# Surrogate-model predictions for possibly hypothetical materials

HPuN2 in I41/amd was studied in ML-r2SCAN, where its energy of formation equals -0.9 eV/atom.
Within ML-r2SCAN, KY(SO4)2 in P-3 is found to have an estimated band gap of 6.3 eV.
SrNa2S2 in Pnma was studied in ML-HSE06+D3, where its estimated band gap equals 3.7 eV.
The (100) face of Al2GaAu6 in C2/c was studied in ML-r2SCAN, where its work function equals 4.6 eV.
the CdSe/AlSb interface, pseudomorphic on InP(001) was studied in ML-HSE06 with spin–orbit coupling (remark: this method failed a lab check), where its electron barrier from the first layer into the second equals 1.1 eV.
I-WCu2Se4 was studied in ML-r2SCAN+rVV10, where its mean lattice thermal conductivity with one isotope of each element at 300 K by the Boltzmann equation in r2SCAN equals 5 W/(m K).
Ga16Si7GeTeSe7 in I-42d was studied in ML-TASK, where its estimated band gap equals 1.7 eV.
Within ML-r2SCAN+rVV10 with HSE06 band edges, a Se-on-Lu antisite (Se_Lu) in MnLuCsSe3 in Cmcm (at the chemical potential limit most favorable to the defect) (remark: further charges may be stable) is found to have a formation energy with Fermi level in mid gap of 1.5 eV.
Pt vacancy diffusion in Pt3Ge in Pm-3m (path: the easiest) was studied in ML-r2SCAN on a learned potential's paths, where its migration barrier equals 1.2 eV.
amorphous Y0.85Nb0.09Zr0.06 alloy was studied in ML-r2SCAN (remark: a learned potential made the glass), where its formation energy equals 0.2 eV/atom.
Within ML-r2SCAN with HSE06 band edges, ScSe/BP(001) (remark: this method failed a lab check) is found to have an electron barrier of 1.2 eV.
Mg3VSbWO11 in P-1 (at 300 K) was studied in ML-r2SCAN, where its isotopically pure lattice thermal conductivity equals 4 W/(m K).
the CsICl2(01-12)/InSb(110) interface was studied in ML-r2SCAN+rVV10 (remark: this method failed a lab check), where its work of separation equals 0.5 J/m².
Within ML-r2SCAN+U and HSE06, NaLiWO3 in P3c1 is found to have a static permittivity of 12.
Within ML-r2SCAN+rVV10, TiAl(101) in contact with Mo2N(001) (anti-anatase type) (remark: this method failed a lab check) is found to have a work of separation of 3.7 J/m².
HfNiBaS3 in Cmcm was studied in ML-HSE06, where its estimated band gap equals 0.4 eV.